Output of a DFT surrogate for known or invented materials

In0.125Al0.875P/GaAs0.6875P0.3125 on GaAs(110) was studied in ML-HSE06 + SOC (remark: this method failed a lab check), where its conduction band offset of GaAs₀.₆₈₇₅P₀.₃₁₂₅ with respect to In₀.₁₂₅Al₀.₈₇₅P equals 0.18 eV.
Within ML-HSE06 + SOC, GaAs/Si0.6875Ge0.3125 on Si(110) (remark: this method failed a lab check) is found to have a conduction band offset of Si₀.₆₈₇₅Ge₀.₃₁₂₅ with respect to GaAs of -0.23 eV.
Within ML-HSE06 + SOC, AlGaAs (Al fraction 0.8125)/AlGaAs (Al fraction 0.4375) on a (001) MgS₀.₁₂₅Se₀.₈₇₅ substrate (remark: this method failed a lab check) is found to have a conduction band offset of Al₀.₄₃₇₅Ga₀.₅₆₂₅As with respect to Al₀.₈₁₂₅Ga₀.₁₈₇₅As of 0.04 eV.
InAlAs (In fraction 0.5)/InAlAs (In fraction 0.8125) on a (001) InP substrate was studied in ML-HSE06 + SOC (remark: this method failed a lab check), where its conduction band offset of In₀.₈₁₂₅Al₀.₁₈₇₅As with respect to In₀.₅Al₀.₅As equals -0.43 eV.
Si/In₀.₀₆₂₅Al₀.₁₈₇₅Ga₀.₇₅As on a (110) Si₀.₈₁₂₅Ge₀.₁₈₇₅ substrate was studied in ML-HSE06 + SOC (remark: this method failed a lab check), where its conduction band offset of In₀.₀₆₂₅Al₀.₁₈₇₅Ga₀.₇₅As with respect to Si equals 0.36 eV.
Within ML-HSE06 + SOC, GaSb/InGaAs (In fraction 0.625) on a (001) InP substrate (remark: this method failed a lab check) is found to have a conduction band offset of In₀.₆₂₅Ga₀.₃₇₅As with respect to GaSb of -0.94 eV.
In₀.₁₈₇₅Al₀.₈₁₂₅As₀.₅₆₂₅P₀.₄₃₇₅/GaAsSb (Sb fraction 0.0625) on a (110) Ge substrate was studied in ML-HSE06 + SOC (remark: this method failed a lab check), where its conduction band offset of GaAs₀.₉₃₇₅Sb₀.₀₆₂₅ with respect to In₀.₁₈₇₅Al₀.₈₁₂₅As₀.₅₆₂₅P₀.₄₃₇₅ equals -0.09 eV.
Within ML-HSE06 + SOC, In0.375Ga0.625Sb/Al0.875Ga0.125Sb on GaAs0.0625Sb0.9375(001) (remark: this method failed a lab check) is found to have a conduction band offset of Al₀.₈₇₅Ga₀.₁₂₅Sb with respect to In₀.₃₇₅Ga₀.₆₂₅Sb of 0.51 eV.
CdTe/Hg0.6875Cd0.3125S0.125Se0.0625Te0.8125 on CdTe(001) was studied in ML-HSE06 + SOC (remark: this method failed a lab check), where its conduction band offset of Hg₀.₆₈₇₅Cd₀.₃₁₂₅S₀.₁₂₅Se₀.₀₆₂₅Te₀.₈₁₂₅ with respect to CdTe equals -0.97 eV.
Within ML-HSE06 + SOC, Hg0.5Cd0.5S/Hg0.1875Cd0.1875Mg0.625S0.9375Te0.0625 on InP(110) (remark: this method failed a lab check) is found to have a conduction band offset of Hg₀.₁₈₇₅Cd₀.₁₈₇₅Mg₀.₆₂₅S₀.₉₃₇₅Te₀.₀₆₂₅ with respect to Hg₀.₅Cd₀.₅S of 0.87 eV.
Within ML-HSE06 + SOC, InGaAs (In fraction 0.125)/In₀.₃₇₅Al₀.₅Ga₀.₁₂₅P on a (001) InP substrate (remark: this method failed a lab check) is found to have a conduction band offset of In₀.₃₇₅Al₀.₅Ga₀.₁₂₅P with respect to In₀.₁₂₅Ga₀.₈₇₅As of 0.46 eV.
SiGe (Ge fraction 0.53125)/InP on a (001) GaAs substrate was studied in ML-HSE06 + SOC (remark: this method failed a lab check), where its conduction band offset of InP with respect to Si₀.₄₆₈₇₅Ge₀.₅₃₁₂₅ equals 0.06 eV.
Within ML-HSE06 + SOC, InAlAs (In fraction 0.8125)/CdSeTe (Te fraction 0.3125) on a (110) InP substrate (remark: this method failed a lab check) is found to have a conduction band offset of CdSe₀.₆₈₇₅Te₀.₃₁₂₅ with respect to In₀.₈₁₂₅Al₀.₁₈₇₅As of 0.03 eV.
GaAsSb (Sb fraction 0.875)/In₀.₁₂₅Ga₀.₈₇₅As₀.₁₂₅Sb₀.₈₇₅ on a (001) InAs substrate was studied in ML-HSE06 + SOC (remark: this method failed a lab check), where its conduction band offset of In₀.₁₂₅Ga₀.₈₇₅As₀.₁₂₅Sb₀.₈₇₅ with respect to GaAs₀.₁₂₅Sb₀.₈₇₅ equals -0.05 eV.
In₀.₄₃₇₅Al₀.₂₅Ga₀.₃₁₂₅As₀.₅P₀.₅/AlGaSb (Al fraction 0.1875) on a (001) GaSb substrate was studied in ML-HSE06 + SOC (remark: this method failed a lab check), where its conduction band offset of Al₀.₁₈₇₅Ga₀.₈₁₂₅Sb with respect to In₀.₄₃₇₅Al₀.₂₅Ga₀.₃₁₂₅As₀.₅P₀.₅ equals 0.55 eV.
In₀.₅₆₂₅Al₀.₁₈₇₅Ga₀.₂₅As₀.₇₅Sb₀.₂₅/InGaSb (In fraction 0.25) on a (110) GaSb substrate was studied in ML-HSE06 + SOC (remark: this method failed a lab check), where its conduction band offset of In₀.₂₅Ga₀.₇₅Sb with respect to In₀.₅₆₂₅Al₀.₁₈₇₅Ga₀.₂₅As₀.₇₅Sb₀.₂₅ equals 0.61 eV.
Within ML-HSE06 + SOC, ZnCdSe (Zn fraction 0.5625)/GaAsSb (Sb fraction 0.6875) on a (001) InP substrate (remark: this method failed a lab check) is found to have a conduction band offset of GaAs₀.₃₁₂₅Sb₀.₆₈₇₅ with respect to Zn₀.₅₆₂₅Cd₀.₄₃₇₅Se of 0.31 eV.
In0.875Ga0.125As0.875P0.125/GaSb on GaSb(001) was studied in ML-HSE06 + SOC (remark: this method failed a lab check), where its conduction band offset of GaSb with respect to In₀.₈₇₅Ga₀.₁₂₅As₀.₈₇₅P₀.₁₂₅ equals 0.83 eV.
Within ML-HSE06 + SOC, AlAsSb (Sb fraction 0.4375)/Hg₀.₃₇₅Cd₀.₃₇₅Mg₀.₂₅S₀.₆₂₅Se₀.₃₇₅ on a (001) InP substrate (remark: this method failed a lab check) is found to have a conduction band offset of Hg₀.₃₇₅Cd₀.₃₇₅Mg₀.₂₅S₀.₆₂₅Se₀.₃₇₅ with respect to AlAs₀.₅₆₂₅Sb₀.₄₃₇₅ of -1.12 eV.
In₀.₉₃₇₅Ga₀.₀₆₂₅As₀.₆₈₇₅P₀.₃₁₂₅/In₀.₃₁₂₅Al₀.₆₈₇₅As₀.₆₈₇₅P₀.₃₁₂₅ on a (001) Al₀.₆₂₅Ga₀.₃₇₅As substrate was studied in ML-HSE06 + SOC (remark: this method failed a lab check), where its conduction band offset of In₀.₃₁₂₅Al₀.₆₈₇₅As₀.₆₈₇₅P₀.₃₁₂₅ with respect to In₀.₉₃₇₅Ga₀.₀₆₂₅As₀.₆₈₇₅P₀.₃₁₂₅ equals 0.70 eV.
In0.9375Ga0.0625As0.9375Sb0.0625/In0.4375Ga0.5625As on InAs(001) was studied in ML-HSE06 + SOC (remark: this method failed a lab check), where its conduction band offset of In₀.₄₃₇₅Ga₀.₅₆₂₅As with respect to In₀.₉₃₇₅Ga₀.₀₆₂₅As₀.₉₃₇₅Sb₀.₀₆₂₅ equals 0.09 eV.
Within ML-HSE06 + SOC, Hg₀.₅Cd₀.₅S₀.₆₂₅Se₀.₃₇₅/Zn₀.₅₆₂₅Mg₀.₄₃₇₅S₀.₆₂₅Te₀.₃₇₅ on a (001) ZnSe substrate (remark: this method failed a lab check) is found to have a conduction band offset of Zn₀.₅₆₂₅Mg₀.₄₃₇₅S₀.₆₂₅Te₀.₃₇₅ with respect to Hg₀.₅Cd₀.₅S₀.₆₂₅Se₀.₃₇₅ of 1.68 eV.
Si₀.₇₁₈₇₅Ge₀.₂₅Sn₀.₀₃₁₂₅/Si₀.₀₆₂₅Ge₀.₈₄₃₇₅Sn₀.₀₉₃₇₅ on a (001) Si₀.₅Ge₀.₅ substrate was studied in ML-HSE06 + SOC (remark: this method failed a lab check), where its conduction band offset of Si₀.₀₆₂₅Ge₀.₈₄₃₇₅Sn₀.₀₉₃₇₅ with respect to Si₀.₇₁₈₇₅Ge₀.₂₅Sn₀.₀₃₁₂₅ equals 0.31 eV.
Within ML-HSE06 + SOC, InAs/CdSeTe (Te fraction 0.25) on a (001) GaSb substrate (remark: this method failed a lab check) is found to have a conduction band offset of CdSe₀.₇₅Te₀.₂₅ with respect to InAs of 0.43 eV.
In₀.₁₈₇₅Al₀.₈₁₂₅As₀.₁₈₇₅Sb₀.₈₁₂₅/GaSb on a (001) In₀.₂₅Al₀.₇₅Sb substrate was studied in ML-HSE06 + SOC (remark: this method failed a lab check), where its conduction band offset of GaSb with respect to In₀.₁₈₇₅Al₀.₈₁₂₅As₀.₁₈₇₅Sb₀.₈₁₂₅ equals -0.56 eV.
AlAs/GaAsSb (Sb fraction 0.0625) on a (001) GaAs substrate was studied in ML-HSE06 + SOC (remark: this method failed a lab check), where its conduction band offset of GaAs₀.₉₃₇₅Sb₀.₀₆₂₅ with respect to AlAs equals -0.12 eV.
Within ML-HSE06 + SOC, ZnSe/Al₀.₇₅Ga₀.₂₅As₀.₆₂₅Sb₀.₃₇₅ on a (110) InP substrate (remark: this method failed a lab check) is found to have a conduction band offset of Al₀.₇₅Ga₀.₂₅As₀.₆₂₅Sb₀.₃₇₅ with respect to ZnSe of 0.69 eV.
Ge0.875Sn0.125/Si0.4375Ge0.5625 on GaAs(001) was studied in ML-HSE06 + SOC (remark: this method failed a lab check), where its conduction band offset of Si₀.₄₃₇₅Ge₀.₅₆₂₅ with respect to Ge₀.₈₇₅Sn₀.₁₂₅ equals -0.11 eV.
Within ML-HSE06 + SOC, GaPSb (Sb fraction 0.0625)/Al₀.₂₅Ga₀.₇₅As₀.₈₁₂₅P₀.₁₈₇₅ on a (001) InP substrate (remark: this method failed a lab check) is found to have a conduction band offset of Al₀.₂₅Ga₀.₇₅As₀.₈₁₂₅P₀.₁₈₇₅ with respect to GaP₀.₉₃₇₅Sb₀.₀₆₂₅ of 0.17 eV.
Within ML-HSE06 + SOC, ZnSe/In₀.₆₈₇₅Ga₀.₃₁₂₅As₀.₃₁₂₅P₀.₆₈₇₅ on a (001) ZnSe substrate (remark: this method failed a lab check) is found to have a conduction band offset of In₀.₆₈₇₅Ga₀.₃₁₂₅As₀.₃₁₂₅P₀.₆₈₇₅ with respect to ZnSe of -0.33 eV.
Within ML-HSE06 + SOC, MgS0.3125Te0.6875/In0.5Al0.5As on MgS0.3125Te0.6875(110) (remark: this method failed a lab check) is found to have a conduction band offset of In₀.₅Al₀.₅As with respect to MgS₀.₃₁₂₅Te₀.₆₈₇₅ of -1.12 eV.
In0.3125Al0.5625Ga0.125As/InP on AlAs0.6875Sb0.3125(001) was studied in ML-HSE06 + SOC (remark: this method failed a lab check), where its conduction band offset of InP with respect to In₀.₃₁₂₅Al₀.₅₆₂₅Ga₀.₁₂₅As equals -0.35 eV.